Machine-learning estimates, not calculations

Fd-3m ZrMo2(110) deposited on Pnma Ca3SiO(001) by ML-estimated r2SCAN+rVV10 (remark: this method failed a lab check: work of separation) => work per unit area to separate the interface into two free surfaces 1.72 J m⁻²
Fdd2 PdF4(110) deposited on R-3 ScCl3(0001) by ML-estimated r2SCAN+rVV10 => work per unit area to separate the interface into two free surfaces 0.27 J m⁻²
P63mc Ru7B3(0001) on P-3m1 Co2AlSi2(0001) by ML-estimated r2SCAN+rVV10 => work per unit area to separate the interface into two free surfaces 4.66 J m⁻²
HfC(001)/Na(110) interface by ML-estimated r2SCAN+rVV10 (remark: this method has passed no lab check, and failed one on pairs that react) => reversible work per unit area to separate the interface into two free surfaces 1.07 J m⁻²
Pm-3m YbPd(111) deposited on Fd-3m LaPt2(111) by ML-estimated r2SCAN+rVV10 => work per unit area to separate the interface into two free surfaces 2.79 J m⁻²
Fm-3m ThGe(100) on P4132 Ta3Al2C(100) by ML-estimated r2SCAN+rVV10 => work per unit area to separate the interface into two free surfaces 2.97 J m⁻²
Fm-3m ScS(100) deposited on P6/mmm YCu5(0001) by ML-estimated r2SCAN+rVV10 => work per unit area to separate the interface into two free surfaces 1.45 J m⁻²
Fm-3m Rh(100) on Fm-3m BaTe(100) by ML-estimated r2SCAN+rVV10 (remark: this method failed a lab check: work of separation) => work per unit area to separate the interface into two free surfaces 1.72 J m⁻²
Fd-3m SrPd2(111) deposited on I4_122 CdAs2(100) by ML-estimated r2SCAN+rVV10 (remark: this method failed a lab check: work of separation) => work per unit area to separate the interface into two free surfaces 1.86 J m⁻²
Pnma NiGe(001) on I41/a CaMoO4(001) by ML-estimated r2SCAN+rVV10 (remark: this method failed a lab check: work of separation) => work per unit area to separate the interface into two free surfaces 0.63 J m⁻²
Cmcm Al2TiO5(010) deposited on Fd-3m ZnAl2S4(110) by ML-estimated r2SCAN+rVV10 => work per unit area to separate the interface into two free surfaces 0.75 J m⁻²
Cmce Ga(100) deposited on I4_1md TaP(101) by ML-estimated r2SCAN+rVV10 => work per unit area to separate the interface into two free surfaces 2.13 J m⁻²
P42/mnm RuO2(101) on Pm-3m VRh3(111) by ML-estimated r2SCAN+rVV10 => work per unit area to separate the interface into two free surfaces 3.4 J m⁻²
C2/m CuAl(001) deposited on Cmcm NiB(110) by ML-estimated r2SCAN+rVV10 => work per unit area to separate the interface into two free surfaces 3.31 J m⁻²
I4/mcm Zr2Ni(101) deposited on Fddd TiGe2(010) by ML-estimated r2SCAN+rVV10 => work per unit area to separate the interface into two free surfaces 3.09 J m⁻²
Pnma ZrGe(001) deposited on P6_3/mmc Cd(10-10) by ML-estimated r2SCAN+rVV10 => work per unit area to separate the interface into two free surfaces 1.63 J m⁻²